Rough figures, taken from calculations and perturbed at random

4H-CSi, Si_C-Mg_Si by approximate hybrid DFT (HSE06) -> E_bind (energy cost of separating the pair) for Mg_Si (q = -2) + Si_C (q = 0) → (Mg_Si-Si_C) (q = -2) -0.51 eV
monoclinic O2Zr [P2_1/c, no. 14], Ga_Zr-Ca_Zr by approximate hybrid DFT (HSE06) (remark: the host may rearrange around Ca_Zr–Ga_Zr(-1)) -> (3-/-) charge transition level above the VBM 1.8 eV
zinc-blende AsGa, Sn_Ga-Mg_Ga by approximate hybrid DFT (HSE06) -> E_bind (energy cost of separating the pair) for neutral pair from neutral constituents 1.86 eV
beta-N4Si3, Mg_Si-B_Si by approximate hybrid DFT (HSE06) -> E_bind (energy cost of separating the pair) for Fermi level at the conduction band minimum -1.1 eV
monoclinic HfO2 [P21/c], In on Hf's site next to S on O's site by approximate hybrid DFT (HSE06) (remark: a level of In_Hf–S_O may be missing) -> E_bind (energy cost of separating the pair) for Fermi level at the conduction band minimum 0.45 eV
GaInO4Zn [P2/m, no. 10], V_In-Sn_Ga, alloy in an ordered configuration by approximate hybrid DFT (HSE06) (remark: Sn_Ga–v_In(+2) can rearrange into a lower defect; the host may rearrange around Sn_Ga–v_In(+2); a lower state of Sn_Ga–v_In(+2) may be missing; Sn_Ga–v_In can rearrange into a lower defect; the host may rearrange around v_In(0)) -> E_bind (energy cost of separating the pair) for Sn_Ga (q = +1) + V_In (q = 0) + h⁺ → (Sn_Ga-V_In) (q = +2) 0.92 eV
hexagonal GaN, F_i-Be_Ga by approximate hybrid DFT (HSE06) (remark: Be_Ga–F_i can rearrange into a lower defect; F_i can rearrange into a lower defect) -> E_bind (energy cost of separating the pair) for Be_Ga (q = -1) + F_i (q = 0) → (Be_Ga-F_i) (q = -1) 1.05 eV
alpha-quartz GeO2 [P3121], interstitial H next to interstitial H by approximate hybrid DFT (HSE06) (remark: the host may rearrange around H_i(-1)) -> E_bind (energy cost of separating the pair) for H_i (q = -1) + H_i (q = +1) → (H_i-H_i) (q = 0) 1.72 eV